Surrogate-model predictions

Task: estimate the ML-predicted r2SCAN+rVV10 result for F-43m BAs (110) on a F-43m ZnS (110) substrate.
Answer: interfacial work of separation 0.63 J/m²

Q: What does ML-predicted r2SCAN+rVV10 give for the interface between Co (0001) and MnP-type PtSi (111) (remark: this method has passed no lab check, and failed one on pairs that react)?
A: The interfacial work of separation is 3.29 J/m².

Q: What does ML-predicted r2SCAN+rVV10 give for P42/mnm MoO2 (100) on a C2/m AlNbO4 (20-1) substrate (remark: this method failed a lab check: work of separation)?
A: The interfacial work of separation is 0.84 J/m².

Task: estimate the ML-predicted r2SCAN+rVV10 result for P63/mmc Ta4AlC3 (0001) on a P-3m1 Co2AlSi2 (01-11) substrate.
Answer: interfacial work of separation 4.41 J/m²

Q: What does ML-predicted r2SCAN+rVV10 give for the interface between Al (001) and rutile-type ZnF2 (110) (remark: this method failed a lab check: a work of adhesion's change between two substrates)?
A: The interfacial work of separation is 0.64 J/m².

Q: What does ML-predicted r2SCAN+rVV10 give for Pnma ZrGe (001) on a Fd-3m LiGa (111) substrate?
A: The interfacial work of separation is 1.38 J/m².

Task: estimate the ML-predicted r2SCAN+rVV10 result for Immm Ti3B4 (001) on a P6/mmm YCu5 (10-10) substrate.
Answer: interfacial work of separation 3.33 J/m²

Q: What does ML-predicted r2SCAN+rVV10 give for Pm-3m NdCd (110) on a Fm-3m Pt (111) substrate?
A: The interfacial work of separation is 4.09 J/m².